Estimates, from a fitted model

Columns: ML-estimated static dielectric constant; ML-estimated Debye temperature [kelvins]; ML-estimated rigidity modulus [GPa]; ML-estimated volume per atom [Å³]
CrCo3S6 | 14.5 394 46.4 15.6
Ti0.25Zr0.25Hf0.25Sn0.075Pd0.175O2 | 30.9 451 71 11.5
InSr4As3Se | 14.2 241 26.1 29
SnPt3O8 | 12.2 432 95 11.1
TbAuO3 | 11.8 322 59 13.6
TaTiScO6 | 39.5 576 93 11.5
Nb3N5 | 42.1 614 140 10.7
Pb1.83Zn0.1Nb1.9S6.39 | 39.2 223 22.2 22
As2B2Ba4Nb2O17 | 12.5 358 37.3 14.8
NbYbKHO5 | 15.8 380 43.6 12.9
I2O7 | 7.6 275 23.7 14.4
CuSiSO6 (space group #149) | 6.3 475 39.3 11.3
Cu6Ga4CdSe3O19 | 9.5 362 33.2 12.5
V2Ta2Sr5O15 (space group #164) | 22.7 385 52 13.8
Re3P7 | 24.4 557 144 14.6
MgSb2SO7 | 10.5 308 23.9 14.4